Estimated by a model fitted to DFT

Compound; Functional; Remark; Work of separation [J/m²]
cubic Pd(111) on top of tetragonal TaO2(101); ML-r2SCAN+rVV10; -; 3.24
cubic ZrW2(110) on top of rhombohedral MgTiO3(01-12); ML-r2SCAN+rVV10; this method failed a lab check: work of separation; 2.34
cubic TaC(100) on top of cubic CaS(100); ML-r2SCAN+rVV10; this method failed a lab check: work of separation; 0.63
hexagonal YCu5(11-21) on top of hexagonal Ru(10-10); ML-r2SCAN+rVV10; -; 4.03
F-43m ZrCoBi(100) on Pbam PbZrO3(001); ML-r2SCAN+rVV10; -; 1.76
tetragonal LaCuOSe(100) on top of orthorhombic CaBr2(010); ML-r2SCAN+rVV10; -; 0.41
tetragonal GeO2(100) on top of orthorhombic BaGeO3(001); ML-r2SCAN+rVV10; -; 1.03
cubic Bi2Ru2O7(111) on top of cubic PbS(111); ML-r2SCAN+rVV10; this method failed a lab check: work of separation; 0.57
tetragonal FePt(100) on top of cubic RuAl(110); ML-r2SCAN+rVV10; -; 3.86
cubic NbO(100) on top of orthorhombic Ru4Si3(001); ML-r2SCAN+rVV10; -; 4
orthorhombic Cu3Ge(001) on top of tetragonal NiSi3P4(100); ML-r2SCAN+rVV10; this method failed a lab check: work of separation; 1.41
cubic Ag(111) on top of orthorhombic Cs2S3(110); ML-r2SCAN+rVV10; this method failed a lab check: work of separation; 0.42
cubic GdSb(100) on top of tetragonal InBi(001); ML-r2SCAN+rVV10; -; 0.62
hexagonal SrPd5(0001) on top of cubic YB12(111); ML-r2SCAN+rVV10; -; 4.6
tetragonal InBi(102) on top of hexagonal MgB2(10-10); ML-r2SCAN+rVV10; -; 1.25
I4/mmm Mn2Au(001) on P63/mmc Er(10-11); ML-r2SCAN+rVV10; -; 2.91
monoclinic ZnAs2(100) on top of cubic MgIn2S4(100); ML-r2SCAN+rVV10; -; 0.9